Estimates for ideal, clean interfaces

estimated r2SCAN+rVV10 run on P4/mcc TaTe4(100) on Pnnm CaBr2(010) (remark: this method failed a lab check: work of separation) finished: work of separation per unit area = 0.18 J/m^2
estimated r2SCAN+rVV10 run on Fm-3m Co(100) on I4/m Ti4O5(101) finished: work of separation per unit area = 4 J/m^2
estimated r2SCAN+rVV10 run on orthorhombic Te2SO7(110)/orthorhombic MgB4(001) interface finished: work of separation per unit area = 1.95 J/m^2
estimated r2SCAN+rVV10 run on Au(111)–ruthenium diboride-structured OsB2(210) interface (remark: this method has passed no lab check, and failed one on pairs that react) finished: interface separation energy = 2.36 J/m^2
estimated r2SCAN+rVV10 run on SiC(110) (F-43m)/monoclinic GdTaO4(010) interface finished: work of separation per unit area = 1.46 J/m^2
estimated r2SCAN+rVV10 run on hexagonal Tl(0001)/orthorhombic FeAl3Si2(001) interface finished: work of separation per unit area = 1.47 J/m^2
estimated r2SCAN+rVV10 run on tetragonal FePd(101)/cubic Co2FeAl(111) interface finished: work of separation per unit area = 3.88 J/m^2
estimated r2SCAN+rVV10 run on La(111)–B-type pentoxide-structured Ta2O5(110) interface (remark: this method failed a lab check: a work of adhesion's change between two substrates) finished: interface separation energy = 2.43 J/m^2
estimated r2SCAN+rVV10 run on hexagonal CuAlO2(10-10)/orthorhombic SiS2(010) interface finished: work of separation per unit area = 0.24 J/m^2
estimated r2SCAN+rVV10 run on R-3m Ti5Al2C3(0001) on Pm-3m NbIr3(100) finished: work of separation per unit area = 6.24 J/m^2
estimated r2SCAN+rVV10 run on monoclinic MgWO4(110)/rhombohedral CaMgC2O6(10-14) interface finished: work of separation per unit area = 1.16 J/m^2
estimated r2SCAN+rVV10 run on tetragonal CoGa3(100)/cubic TiC(100) interface finished: work of separation per unit area = 2.37 J/m^2